Neural-network predictions for materials that may not exist (not simulated directly):

Task: estimate the ML-r²SCAN+rVV10 with HSE06 band edges result for Tl(0001)/monolayer SnS (remark: this method failed a lab check).
Answer: electron barrier 0.63 eV

Task: estimate the ML-r²SCAN+rVV10 with HSE06 band edges result for the Sb(0001)–rhombohedral trifluoride-structured AlF3(10−10) interface.
Answer: electron barrier 2.19 eV

Q: What does ML-r2SCAN give for monoclinic ordered Cs0.4Na0.6H (No. 12)?
A: The mean electron effective mass is 0.60 electron masses.

Q: What does ML-r2SCAN give for Ti3Al on amorphous ZrO2 (remark: a learned potential made the glass)?
A: The unrelaxed work of separation is 4.11 J/m².

Q: What does ML-r2SCAN give for SrCaAl16Ga4 (P2/m)?
A: The formation energy is -0.07 eV per atom.

Task: estimate the ML-r²SCAN+rVV10 result for hexagonal FrNpSeS (No. 194).
Answer: estimated band gap 0.41 eV

Q: What does ML-r²SCANh give for tetragonal ordered Mg0.5Cd0.5GeP2 (No. 82)?
A: The electronic permittivity is 9.0.

Task: estimate the ML-r2SCAN result for a-ZrWNb (atomic ratio Zr:W:Nb = 77:12:11) (remark: a learned potential made the glass).
Answer: formation energy 0.18 eV/atom

Task: estimate the ML-r²SCAN+U result for the (112) orthorhombic BaMoO4 surface (No. 63).
Answer: surface energy 0.34 J/m²

Task: estimate the ML-r2SCAN result for monoclinic ZnWSiN4 (No. 7).
Answer: electronic permittivity 5.76

Q: What does ML-r²SCANh give for orthorhombic KLiTiO3 (No. 63)?
A: The static dielectric constant is 12.0.

Task: estimate the ML-r²SCAN+rVV10 result for orthorhombic Fr3InCl4 (No. 65).
Answer: mean electron effective mass 0.64 electron masses

Task: estimate the ML-r²SCAN with HSE06 band edges result for the IrGa/SiGe(110) interface (remark: this method failed a lab check).
Answer: electron barrier 0.78 eV

Q: What does ML-r2SCAN give for Si in Ni at 650 K?
A: The free energy of segregation to grain boundaries is -0.40 eV.

Q: What does ML-r²SCAN+rVV10 give for the (20-1) monoclinic MnFeTe3 surface (No. 11)?
A: The surface energy is 0.26 J/m².

Q: What does ML-r2SCAN give for orthorhombic Pd14CuAl (No. 38)?
A: The formation energy is -0.16 eV per atom.

Task: estimate the ML-HSE06 result for LiVMnSi (P4/nmm).
Answer: estimated band gap 0.00 eV

Q: What does ML-r²SCAN+rVV10 give for non-crystalline Ta–Nb–Zn–O (13.6 at.% Ta, 12 at.% Nb, 5.2 at.% Zn and 69.2 at.% O) (remark: a learned potential made the glass)?
A: The formation energy is -2.80 eV/atom.

Task: estimate the ML-r²SCAN+rVV10 result for the orthorhombic GeF2(011)/cubic SrTiO3(110) interface (remark: this method failed a lab check).
Answer: work of separation 1.03 J/m²

Task: estimate the ML-r2SCAN result for the (0001) rhombohedral GaSiAsSe surface (No. 160).
Answer: surface energy 0.04 J/m²

Q: What does ML-r²SCAN+rVV10 with HSE06 band edges give for orthorhombic Ca2Si(011) deposited on fluorite ThO2(111), fit 3?
A: The valence offset (film less substrate) is 4.61 eV.

Q: What does ML-r²SCAN+rVV10 with HSE06 band edges give for ZrSiS/monolayer ZrNCl (remark: this method failed a lab check)?
A: The electron barrier is 0.34 eV.

Q: What does ML-r2SCAN give for orthorhombic La2NiCuGa (No. 44)?
A: The plasma frequency is 3.24 eV.

Q: What does ML-r²SCAN+rVV10 with HSE06 band edges give for P63/mmc InGaO3(0001) on I4/mmm BaO2(001)?
A: The valence offset (film less substrate) is -2.09 eV.

Task: estimate the ML-r²SCAN+rVV10 result for non-crystalline HfSbTeSe (atomic ratio Hf:Sb:Te:Se = 24:25:15:36) (remark: a learned potential made the glass).
Answer: formation energy -0.68 eV/atom

Q: What does ML-r²SCAN+rVV10 give for a two-layer ZrSiTe4 slab (remark: this method failed a lab check)?
A: The work of separation is 0.338 J/m².

Q: What does ML-HSE06 give for non-crystalline Si–Al–O–N (23.2 at.% Si, 13.6 at.% Al, 56.3 at.% O and 7 at.% N) (remark: a learned potential made the glass)?
A: The estimated gap with tail states is 4.99 eV.

Q: What does ML-r²SCAN+rVV10 give for rhombohedral BiInSe3 (No. 160) (at 300 K)?
A: The isotopically pure lattice thermal conductivity is 1.11 W/(m K).

Q: What does ML-r2SCAN give for the (211) surface of Ac2TiGeO6 (Fm-3m)?
A: The ionization potential is 4.69 eV.

Task: estimate the ML-r2SCAN result for trigonal Mg3NiNb2O9 (No. 150).
Answer: shear modulus 82 GPa

Task: estimate the ML-r2SCAN result for Na2NiHfS4 (P2/m).
Answer: formation energy -1.38 eV per atom

Task: estimate the ML-r2SCAN result for CaSi on In2AsP(110).
Answer: interface energy -0.52 J/m²